ML-r²SCAN+rVV10 predicts that RhIrTe4 (P2/m) has a spin-orbit-corrected cohesive energy E_coh of 3.91 eV atom⁻¹.

ML-r²SCAN+U shifted to the HSE06 gap predicts that Ti2C2O7 (C2/m, no. 12) has a direct absorption onset at α = 10 μm⁻¹ of 3.52 eV.

ML-r2SCAN gives neutral V(N) in ZnRe2N4 (Pbcm, no. 57) (in the nitrogen-rich limit) a ΔEf without atomic relaxation of 2.46 eV.

ML-r²SCAN + SOC predicts that Rb4NiP2S8 (P-1) has a k-linear conduction-band spin-splitting coefficient of 0.0000 eV Å.

ML-HSE06 gives a (111)-oriented Y2Si2O7 surface (C2/m, no. 12) (from the bulk band edges) an EA of 0.57 eV.

ML-r²SCAN+rVV10 gives C-terminated W2C(110) covered by Ag(111) (remark: this method failed a lab check) an angle of contact of 52 deg.

ML-r²SCAN+rVV10 shifted to the HSE06 gap gives ZrHSBr (R3m) a direct absorption onset at α = 10 μm⁻¹ of 3.26 eV.

ML-r2SCAN gives PtCo7 (P-6m2, no. 187) a volume magnetization μ0M of 1.677 T.

ML-HSE06 + SOC gives In0.625Al0.375As/In0.25Al0.75As on InP(001) an estimated Eg(In0.25Al0.75As) of 1.77 eV.

ML-r²SCAN+rVV10 predicts that Mn2O2S (R-3m, no. 166) has an elastic tensor component C44 of 40.0 GPa.

ML-r2SCAN predicts that Sr3Au4Sn2Ga2 (P-3m1, no. 164) has an interband imaginary permittivity ε″ at 5 eV of 5.47.

ML-r2SCAN gives NiCd2Ga (Amm2, no. 38) (remark: probably metallic, and in good metals electrons carry most of the heat) a minimal lattice thermal conductivity (k_min) of 0.665 W/(m·K).

ML-r2SCAN gives NiGa2O4 (P63/mcm, no. 193) a K/G of 2.47.

ML-r2SCAN predicts that Ti2AuIn3 (Imm2) has a bulk modulus (K) of 97 GPa.

ML-r²SCAN + SOC predicts that K2NaBr7 (I4/mmm, no. 139) has a spin splitting of the valence band of 0.00 meV.

ML-r²SCAN+U predicts that Ac2ZnCoO6 (P1) (at 300 K) has a Γ_4ph as a percentage of Γ_total for heat-carrying phonons of 10.1.